Estimates from a network trained on simulations (not first-principles results)

When ScPdSi (space group Pnma) is calculated with ML-r²SCAN, the ρλ product along the best axis is 11.6 ×10⁻¹⁶ Ω m².
We ran ML-r2SCAN+rVV10 on ZnMnTe2 (space group P-4m2) and found that its C44 is 21.9 GPa.
When CaTa4Se8 (space group R-3m) is calculated with ML-r²SCAN, the min. plasma freq. is 1.02 eV.
We ran ML-r2SCAN+U on NdCrSe3 (space group Pnma) (absolute temperature 300 K) and found that its isochoric heat capacity Cv is 1.78 MJ/(m³ K).
We ran ML-r2SCAN+rVV10 shifted to the HSE06 gap on Si3H5Br3MnN2 (space group C2/c) and found that its static index of refraction (electronic only) is 1.84.
When Nb4Ge2Mo16N13 (space group P-3m1) is calculated with ML-r²SCAN, the cohesive energy (E_coh) is 5.92 eV per atom.
When Cs5Hg3F12 (space group P-62m) is calculated with ML-r²SCAN, the Drude plasma energy (maximum over directions) is 0.61 eV.
When P-4m2 InGaAs2(100) [zincblende (110)] grown on Fd-3m Si(110), fit 2 is calculated with ML-r2SCAN+rVV10, the interface dipole is -0.49 eV.